# ML estimates for known or invented materials (not calculations)

Calculations on the (010) facet of Cu2BeSnTe3Se [Cm, No. 8] with an ML model of the study of adsorption in HSE06 (starting from r2SCAN's structures) yield an adsorption energy of O by HSE06 of 0.83 eV.
Calculations on the (10-12) surface of NdCdTl [P63/mmc] with ML-r2SCAN yield an adsorption energy of CO by r2SCAN of -1.36 eV.
Calculations on the (010) facet of Y6Mg3ZrNi2Pd6 [Immm, No. 71] with ML-RPBE yield an adsorption energy of OH by RPBE of -1.95 eV.
Calculations on the (100) facet of SrRuGe3 [I4mm, No. 107] with ML-RPBE yield an adsorption energy of H by RPBE of -0.26 eV.
Calculations on the (110) facet of W5Ba4 [I4/mmm, No. 139] with ML-RPBE yield an adsorption energy of H by RPBE of -0.47 eV.
With ML-RPBE, we obtain for the (0001) facet of yttrium oxide [P6_3/mmc, No. 194] an adsorption energy of N by RPBE of 2.46 eV.
Calculations on the (110) facet of VNi2 [Immm, No. 71] with an ML model of the study of adsorption in HSE06 (starting from r2SCAN's structures) yield an adsorption energy of CH3 by HSE06 of 0.14 eV.
With ML-RPBE, we obtain for the (101) facet of SiPd [P4/mmm, No. 123] an adsorption energy of OH by RPBE of -0.60 eV.
With ML-RPBE, we obtain for the (0001) facet of LiIr2Sn2Si2 [R-3m, No. 166] an adsorption energy of COOH by RPBE of -0.08 eV.
Calculations on the (30-1) facet of Zr5TaC5 [C2/m, No. 12] with ML-r2SCAN yield an adsorption energy of F by r2SCAN of -2.50 eV.
With an ML model of the study of adsorption in HSE06 (starting from r2SCAN+rVV10's structures), we obtain for the (001) surface of Ce6ZnSi2S14 [P-1] an adsorption energy of CO by HSE06 of -0.43 eV.
Calculations on the (001) facet of Y4ZnSe2 [C2/m, No. 12] with ML-RPBE yield an adsorption energy of COOH by RPBE of -2.46 eV.
Calculations on the (10-10) facet of LaAg2Al3 [P6/mmm, No. 191] with ML-RPBE yield an adsorption energy of H by RPBE of -0.40 eV.
Calculations on the (0001) facet of Mo3S4 [R-3m, No. 166] with ML-RPBE yield an adsorption energy of O by RPBE of 1.30 eV.
With ML-RPBE, we obtain for the (010) facet of GeSe3 [P2_1/m, No. 11] an adsorption energy of O by RPBE of 1.66 eV.
With an ML model of the study of adsorption in HSE06+D4 (starting from r2SCAN's structures), we obtain for the (101) facet of Ir2Ni3Ga2 [Ibam, No. 72] an adsorption energy of CH3 by HSE06+D4 of 0.25 eV.
With an ML model of the study of adsorption in HSE06 (starting from r2SCAN's structures), we obtain for the (10-10) facet of Y4RhN3 [P6_3/mmc, No. 194] an adsorption energy of O by HSE06 of -1.90 eV.
Calculations on the (112) facet of Ga6AuHg [C2/m, No. 12] with an ML model of the study of adsorption in HSE06+D4 (starting from r2SCAN's structures) yield an adsorption energy of C by HSE06+D4 of 3.92 eV.
With an ML model of the study of adsorption in HSE06+D4 (starting from r2SCAN's structures), we obtain for the (100) facet of NiPdP4 [P2_1/c, No. 14] an adsorption energy of H by HSE06+D4 of -0.49 eV.
With ML-r2SCAN, we obtain for the (310) facet of Zr4Mn [I4/m, No. 87] an adsorption energy of H by r2SCAN of -1.16 eV.
Calculations on the (21-30) facet of ZrCr6Ge6 [P6/mmm, No. 191] with ML-RPBE yield an adsorption energy of N by RPBE of -1.07 eV.
With ML-r2SCAN, we obtain for the (001) facet of Pd14GaSi [P4/mmm, No. 123] an adsorption energy of O by r2SCAN of 0.96 eV.
Calculations on the (010) facet of Ni5Co [Cmmm, No. 65] with ML-BEEF-vdW, on RPBE's structures yield an adsorption energy of CO by BEEF-vdW of -1.61 eV.
Calculations on the (101) facet of MnNi5Se [P4/mmm, No. 123] with ML-RPBE yield an adsorption energy of H by RPBE of -0.56 eV.